* BaBi2S2 in I4/mmm, neutral Bi vacancy, Bi-rich: ML-r²SCAN defect formation energy -0.04 eV
* Sc₄IrSi₃ (scandium iridium silicide) in Pmm2, no. 25, neutral vacancy on the scandium sublattice (V_Sc), scandium-rich environment: ML-r²SCAN defect formation energy 3.11 eV
* C₁₂H₁₅NO₂ in P2₁, no. 4, neutral vacancy on the nitrogen sublattice (V_N), nitrogen-rich environment: ML-r²SCAN defect formation energy 2.32 eV
* VW2O6 in P42/mnm, neutral V vacancy, V-rich: ML-r2SCAN+U defect formation energy 3.76 eV
* P1 Si1 Zr1 in Pnma, no. 62, neutral vacancy on the phosphorus sublattice (V_P), phosphorus-rich environment: ML-r²SCAN defect formation energy 2.13 eV
* Cr₂Rh₄Zn₃ intermetallic in C2/m, no. 12, neutral vacancy on the zinc sublattice (V_Zn), zinc-rich environment: ML-r²SCAN defect formation energy 2.06 eV
* Ag4Sb3Se in I-42m, neutral Ag vacancy, Ag-rich: ML-r2SCAN+rVV10 defect formation energy 0.25 eV
* Ga1 Ge3 La4 N5 Si1 in Cmcm, no. 63, neutral vacancy on the nitrogen sublattice (V_N), nitrogen-rich environment: ML-r²SCAN defect formation energy 1.79 eV
* Cs₃K intermetallic in P6₃/mmc, no. 194, neutral vacancy on the potassium sublattice (V_K), potassium-rich environment: ML-r²SCAN defect formation energy 0.70 eV
* Ba₅Cr₅O₁₄ (barium chromium oxide) in C2/m, no. 12, neutral vacancy on the oxygen sublattice (V_O), oxygen-rich environment: ML-r2SCAN+U defect formation energy 3.32 eV
* TiRhPtCu intermetallic in Pmmm, no. 47, neutral vacancy on the copper sublattice (V_Cu), copper-rich environment: ML-r²SCAN defect formation energy 1.35 eV
* TlTaO₃ (thallium tantalum oxide) in P-1, no. 2, neutral vacancy on the oxygen sublattice (V_O), oxygen-rich environment: ML-r²SCAN defect formation energy 5.16 eV
* Bi3 Ge1 P4 Sr12 in P4mm, no. 99, neutral vacancy on the phosphorus sublattice (V_P), phosphorus-rich environment: ML-r²SCAN defect formation energy 2.87 eV
* RbCoZrS₃ (rubidium cobalt zirconium sulfide) in P2₁/m, no. 11, neutral vacancy on the sulfur sublattice (V_S), sulfur-rich environment: ML-r2SCAN+rVV10 defect formation energy 3.71 eV
* ErLu₇O₁₂ (erbium lutetium oxide) in P-1, no. 2, neutral vacancy on the erbium sublattice (V_Er), erbium-rich environment: ML-r²SCAN defect formation energy 14.43 eV
* Cr2GeO4 in Fddd, neutral Ge vacancy, Ge-rich: ML-r2SCAN+U defect formation energy 3.11 eV
* Al₂Ti₂O₇ (aluminum titanium oxide) in C2/c, no. 15, neutral vacancy on the oxygen sublattice (V_O), oxygen-rich environment: ML-r²SCAN defect formation energy 6.02 eV
* barium titanate in Amm2, no. 38, neutral vacancy on the barium sublattice (V_Ba), barium-rich environment: ML-r²SCAN defect formation energy 9.69 eV
* Sr2CeO4 in Pbam, neutral O vacancy, O-rich: ML-r2SCAN+U defect formation energy 5.67 eV
* Sc3AlB5 in P-62m, neutral B vacancy, B-rich: ML-r²SCAN defect formation energy 2.40 eV
* Cd1 Ge1 Li2 O4 in Pnma, no. 62, neutral vacancy on the oxygen sublattice (V_O), oxygen-rich environment: ML-r²SCAN defect formation energy 3.86 eV
* SrRuAl in P-62m, neutral Al vacancy, Al-rich: ML-r²SCAN defect formation energy 2.39 eV
* Zr₈Mn₃Ni₂P₄ (zirconium manganese nickel phosphide) in C2/m, no. 12, neutral vacancy on the nickel sublattice (V_Ni), nickel-rich environment: ML-r²SCAN defect formation energy 1.64 eV
* Ra6Mg3Zn3Te3P14 in P3m1, neutral P vacancy, P-rich: ML-r2SCAN+rVV10 defect formation energy 0.97 eV
* Fe₂CoSn intermetallic in Imm2, no. 44, neutral vacancy on the tin sublattice (V_Sn), tin-rich environment: ML-r²SCAN defect formation energy 1.38 eV
* Hf₄Ni₃As₈ (hafnium nickel arsenide) in P-4m2, no. 115, neutral vacancy on the nickel sublattice (V_Ni), nickel-rich environment: ML-r²SCAN defect formation energy 0.71 eV
* Ag2 S3 Te1 Tl2 in C2, no. 5, neutral vacancy on the silver sublattice (V_Ag), silver-rich environment: ML-r2SCAN+rVV10 defect formation energy 0.73 eV
* Gd5Y3O12 in P4/mmm, neutral Gd vacancy, Gd-rich: ML-r²SCAN defect formation energy 13.19 eV
* Mn₂Y₂O₅ (manganese yttrium oxide) in R3m, no. 160, neutral vacancy on the manganese sublattice (V_Mn), manganese-rich environment: ML-r²SCAN defect formation energy 2.12 eV
* InFeCuPd intermetallic in P6₃/mmc, no. 194, neutral vacancy on the copper sublattice (V_Cu), copper-rich environment: ML-r²SCAN defect formation energy 0.53 eV
* Be₉Y₂N₈ (beryllium yttrium nitride) in P6₃/mmc, no. 194, neutral vacancy on the nitrogen sublattice (V_N), nitrogen-rich environment: ML-r²SCAN defect formation energy 4.15 eV
* Pt₄Sn₂₃ intermetallic in P6₃/mmc, no. 194, neutral vacancy on the tin sublattice (V_Sn), tin-rich environment: ML-r²SCAN defect formation energy 0.46 eV